Values estimated by a neural network.

Rb4K2CuSi2O8 (space group P42/mnm) by ML-HSE06 -> estimated VBM–CBM gap 3.74 eV
FeTeO₄ (space group P2/c), (010) surface by an ML model of the study of adsorption in HSE06 (starting from r2SCAN's structures) -> HSE06-calculated nitrogen adsorption energy ΔE_N 2.40 eV
MgCd₂Si₃As₆ (space group Immm), V_As defect by ML-DD-RSH-CAM (remark: further charges may be stable) -> charge-state transition level (-/0) referenced to the VBM 0.57 eV
magnesium indium tin phosphide (MgIn₂SnP₄) (space group I4̄2m), paired Sn-on-Mg and Mg-on-Sn antisites, charge: 0 by ML-r²SCAN -> formation energy of a close antisite pair 0.88 eV
Tc₃Ir/amorphous HfSiO₄ stack by ML-r²SCAN (remark: a learned potential made the glass; this method failed a lab check) -> metal gate effective work function 4.49 eV
Pt₃Sn(111) on CaO(001) by ML-r2SCAN+rVV10 with HSE06 band edges -> Φ_Bn 3.01 eV
Ga2MnTiO6 (space group Fm-3m) by ML-HSE06 -> high-frequency dielectric constant 4.59
junction between ZnS₀.₆₂₅Te₀.₃₇₅ and In₀.₂₅Ga₀.₇₅As, strained to ZnSe (001) by ML-HSE06 + SOC (remark: this method failed a lab check) -> conduction band lineup (In₀.₂₅Ga₀.₇₅As measured from ZnS₀.₆₂₅Te₀.₃₇₅) -0.54 eV